FrIn(SO4)2 (C2/m) by ML-DFT-HSE06 => estimated band gap E_g 5.98 eV
Y3GeTe2 (I4/mmm) by ML-DFT-HSE06 => estimated band gap E_g 0.00 eV